Neural-network predictions for real and hypothetical materials (not calculations).

an ML model of a learned potential run on Mg22.7Si12.6Al6.7O58 glass finished: specific mass = 2.75 g/cm^3
an ML model of a learned potential run on AsSe9 glass finished: specific mass = 4.10 g/cm^3
an ML model of a learned potential run on Si26.4Al8.2Ti1.1O58.5N5.8 glass finished: specific mass = 2.39 g/cm^3
an ML model of a learned potential run on amorphous As22Si17S43Te18 finished: specific mass = 3.08 g/cm^3
an ML model of a learned potential run on silicon-arsenic-tellurium-selenium glass (11 at.% Si, 11 at.% As, 61 at.% Te and 17 at.% Se) finished: specific mass = 4.91 g/cm^3
an ML model of a learned potential run on amorphous Ge20S80 finished: specific mass = 2.23 g/cm^3
an ML model of a learned potential run on germanium-tellurium-sulfur glass (50 at.% Ge, 28 at.% Te and 22 at.% S) finished: specific mass = 4.67 g/cm^3
an ML model of a learned potential run on amorphous Si56Ta32Al12 oxide finished: specific mass = 3.76 g/cm^3